Surrogate-model predictions

Fe on Zn's site next to interstitial vanadium (V, which isn't a vacancy) in ZnTe [F-43m] was studied in ML-estimated HSE06 hybrid DFT, where its binding energy E_b (energy cost of separating the pair) for neutral defects equals 0.41 eV.
Ag on interstitial sites in charge state 0 in diamond was studied in ML-estimated HSE06, where its long-range migration barrier equals 3.63 eV.
Within ML-estimated HSE06, the Ca_C-Li_i complex in 4H-SiC is found to have a binding energy with pair and constituents neutral of 3.04 eV.
A complex of a calcium atom occupying a lanthanum site and hafnium on the lanthanum site in A-type La2O3 was studied in ML-estimated HSE06 (remark: shallow levels aren't counted), where its +1/0 level relative to the VBM equals 0.65 eV.